Gd3Ni8Sn4 [P63mc]
functional: ML-DFT (r2SCAN)
shear modulus: 48.4 GPa

AsPS4 [P-1, No. 2], As-on-S antisite defect
functional: ML-r²SCAN+rVV10 with HSE06 band edges
remark: further charges may be stable
transition level above valence band (+1/0): 0.94 eV

amorphous Si16Sb16Te35Se33
functional: ML-r²SCAN+rVV10
remark: a learned potential made the glass
Young's modulus: 15.6 GPa

Na12InSe2S2Cl7 [Pm]
functional: ML-DFT (r2SCAN)
hole mass: 2.34 m_e

2L-SiSe2
functional: ML-r²SCAN+rVV10
remark: this method failed a lab check
work of separation: 0.248 J/m²

Y2Bi3Al3La8O24 [P1, No. 1]
functional: ML-DFT (r2SCAN)
hole mass: 2.51 m_e

SnY2N [P6_3/mmc, No. 194]
functional: ML-DFT (r2SCAN)
shear modulus: 64 GPa

W(110) on top of rock salt-structured KBr(001)
functional: ML-r²SCAN+rVV10 with HSE06 band edges
electron barrier: 1.99 eV